Machine-learning estimates, not calculations

| Crystal | Theory | Interfacial work of separation [J m-2] |
|---|---|---|
| cubic Li$_{2}$Te(111)/tetragonal Cu$_{2}$HgGeS$_{4}$(001) interface | ML-estimated r²SCAN+rVV10 | 0.5 |